Learned estimates of DFT results for materials that may not exist (not simulated directly):

formula & space group & case & functional & remark & result \\
\hline
film of ZrB$_2$(0001) (P6/mmm) on GaSe(0001) (P-6m2), lattice match 2 & - & - & ML-r2SCAN+rVV10 with HSE06 band edges & this method failed a lab check & electron barrier 1.2 eV \\
Pt$_3$In contact on InAlP$_2$(001) & - & - & ML-r2SCAN & - & interface energy 0.1 J/m² \\
V$_2$CaBa$_2$O$_8$ & R-3m, rhombohedral & at 300 K & ML-r2SCAN & - & isotopically pure lattice thermal conductivity 1.2 W/(m K) \\
CrWS4 & P-6m2 & - & ML-r2SCAN+rVV10 & - & bulk modulus 51 GPa \\